ML-r2SCAN meta-GGA predicts that SrVO3H (space group P21/m) has a transverse speed of sound of 3.38 km s⁻¹.
ML-r2SCAN meta-GGA predicts that Si2Te2Pd13W (space group P-1) has a transverse speed of sound of 1.82 km s⁻¹.
ML-r2SCAN+U gives MgMo2O2(PO4)2 (space group P1) a transverse speed of sound of 3.60 km s⁻¹.
ML-r2SCAN meta-GGA predicts that intermetallic SrMg2Au2 (space group I4/mmm) has a transverse speed of sound of 1.63 km s⁻¹.
ML-r2SCAN meta-GGA gives the strontium francium aluminum sulfide SrFrAlS3 (space group C2) a transverse speed of sound of 1.82 km s⁻¹.
ML-r2SCAN+U predicts that FeV(AsO4)2F2 (space group P1) has a transverse speed of sound of 3.32 km s⁻¹.
ML-r2SCAN meta-GGA predicts that intermetallic LaPt2Al2 (space group Pmmn) has a transverse speed of sound of 1.57 km s⁻¹.
ML-r2SCAN meta-GGA predicts that intermetallic WPt6Ag (space group P4/mmm) has a transverse speed of sound of 2.11 km s⁻¹.